* Cu8P2S5 (space group No. 8), bromine at the sulfur position (BrS): ML-r2SCAN with HSE06 band edges (remark: further charges may be stable) (1+/0) level relative to the valence band maximum 1.19 eV
* Sc2Te3 (space group No. 10): ML-r2SCAN+rVV10 predicted bandgap 0.21 eV
* β-Lu2O3/β-Al1.5Ga0.5O3 on β-Al1.5Ga0.5O3(010): an ML model of a dielectric-dependent hybrid + SOC (remark: this method failed a lab check) Ec(second layer) - Ec(first layer) 0.00 eV
* H15C14N7O8 (space group P-62m): ML-r2SCAN+rVV10 bulk elastic modulus 22.8 GPa
* Ta2MoSi2 (space group No. 127), (110) face: ML-r2SCAN meta-GGA γ_surf 2.50 J m⁻²
* BaCa2Mg (space group No. 99): ML-r2SCAN meta-GGA heat of formation -0.01 eV/atom
* Ga4Sn7Te14O33 (space group No. 2), (101) face: ML-r2SCAN meta-GGA ionisation energy 5.13 eV
* CuPtBr6 (space group No. 2), Cu–Pt antisite pair, charge: 0: ML-r2SCAN meta-GGA energy required to interchange two atoms on nearby lattice sites 0.98 eV
* V6AgRh (space group No. 139), (104) face: ML-r2SCAN meta-GGA electron work function 4.02 eV
* (La2O3)0.418(SiO2)0.397(SrO)0.184 glass: ML-r2SCAN with HSE06's shift (remark: a learned potential made the glass; this method failed a lab check) predicted band gap energy by the Tauc method 5.54 eV
* amorphous Fe73Co19Al8: ML-r2SCAN meta-GGA (remark: a learned potential made the glass) mass per unit volume 7.48 g/cc
* rhombohedral ZrCl2(0001)/trigonal CaMg2As2(0001) heterojunction: ML-r2SCAN+rVV10 with HSE06 band edges Ev(film) - Ev(substrate) -0.56 eV
* Ni20GaB14 (space group No. 225), B–Ni antisite pair, charge: 0: ML-r2SCAN meta-GGA energy required to interchange two atoms on nearby lattice sites 2.07 eV
* amorphous Ga41As26Te22S11: ML-r2SCAN+rVV10 (remark: a learned potential made the glass) mass per unit volume 5.00 g/cc
* Nb(110)/WO3(−101) interface: ML-r2SCAN+rVV10 (remark: this method failed a lab check) ideal work of separation 2.41 J m⁻²
* NiSi2(110) contact to α-In2Se3 monolayer (octahedral In down): ML-r2SCAN+rVV10 work of adhesion W_adh for rigid separation 0.71 J m⁻²
* amorphous Zr57Ta29Si14 oxide: ML-r2SCAN+rVV10 (remark: a learned potential made the glass) mass per unit volume 5.83 g/cc
* CdZnBe2Se4 (space group No. 82): ML-r2SCAN+rVV10 G 33.7 GPa
* (SiO2)0.617(Ta2O5)0.235(MgO)0.148 glass: ML-r2SCAN meta-GGA (remark: a learned potential made the glass) E_form -2.94 eV/atom
* MgSr7Te8 (space group No. 216), osmium at the strontium position (OsSr): ML-HSE06 hybrid DFT (remark: further charges may be stable) (1+/0) level relative to the valence band maximum 0.91 eV
* CoSO3 (space group No. 58): ML-r2SCAN meta-GGA bulk elastic modulus 83 GPa
* Si(001) with a TiPt3 overlayer: ML-r2SCAN meta-GGA specific interfacial energy -0.01 J m⁻²
* elpasolite Cs2NaUCl6: ML-r2SCAN+U+rVV10 mh 16.9 m_e
* Ba12Fe3Pd (space group No. 225): ML-r2SCAN meta-GGA orientation-averaged linear expansion coefficient α(300 K) 19.4 ×10⁻⁶ K⁻¹